Predictions of a model fitted to DFT for possibly hypothetical materials (not simulated directly):

Within ML-r²SCAN, Ba2TaO5 [P-1] is found to have a high-frequency dielectric constant of 3.62.
Within ML-r²SCAN, SrSeO3 [P21/m] is found to have an ion-clamped dielectric constant (r²SCAN) of 3.27.
Within ML-r²SCAN, NaMgBrCl2 [#62] is found to have an ion-clamped dielectric constant (r²SCAN) of 2.89.
Within ML-HSE, Ca(OH)2 [P-3m1] is found to have a high-frequency dielectric constant of 2.49.
Mg(HVO3)2·4H2O [#15] was studied in ML-r2SCAN and r2SCAN+rVV10, where its high-frequency dielectric constant equals 2.77.
Within ML-r²SCAN, LaAuO3 [#62] is found to have a high-frequency dielectric constant of 5.60.
LaHo2ErS6 [P42/m] was studied in ML-HSE, where its high-frequency dielectric constant equals 6.24.
Within ML-HSE, CaSn3S4 [Cm] is found to have a high-frequency dielectric constant of 10.8.
Within ML-r2SCANh, HfTaTi2AlO10 [#12] is found to have a high-frequency dielectric constant of 4.68.
Within ML-r²SCAN, KNaTeO3 [#147] is found to have an ion-clamped dielectric constant (r²SCAN) of 2.78.
Within ML-HSE, Ga2InN3 [#44] is found to have a high-frequency dielectric constant of 5.85.
Sr2ScAlS5 [#36] was studied in ML-HSE, where its high-frequency dielectric constant equals 4.94.